YAlO3(100) (orthorhombic perovskite type) with a Bi(0001) overlayer by ML-r²SCAN+rVV10 with HSE06 band edges -> electron barrier 3.62 eV